Machine-learning estimates (not calculations)

ML-r²SCAN shifted to the HSE06 gap + SOC run on tetragonal FrK4RbAg6P4 (P42/nmc) finished: direct absorption edge (α = 10 μm⁻¹) = 2.19 eV
ML-r²SCAN shifted to the HSE06 gap run on monoclinic La2GeS5 (P21/c) finished: direct absorption edge (α = 10 μm⁻¹) = 3.64 eV
ML-r²SCAN+U shifted to the HSE06 gap run on monoclinic Li4MoW3O12 (C2/c) finished: direct absorption edge (α = 10 μm⁻¹) = 1.96 eV
ML-r²SCAN shifted to the HSE06 gap + SOC run on monoclinic CsRb3Ag8Bi4Br24 (C2/m) finished: direct absorption edge (α = 10 μm⁻¹) = 2.67 eV
ML-r²SCAN shifted to the HSE06 gap run on orthorhombic ZnHf5O11 (Pnma) finished: direct absorption edge (α = 10 μm⁻¹) = 6.30 eV
ML-r²SCAN+rVV10 shifted to the HSE06 gap run on C11H10CuN4O5 (P-1) finished: direct absorption edge (α = 10 μm⁻¹) = 4.79 eV
ML-r²SCAN shifted to the HSE06 gap run on tetragonal CaAgSeF (P4/nmm) finished: direct absorption edge (α = 10 μm⁻¹) = 3.35 eV
ML-r²SCAN+rVV10 shifted to the HSE06 gap run on tetragonal C10F12N4O5 (P-4m2) finished: direct absorption edge (α = 10 μm⁻¹) = 5.23 eV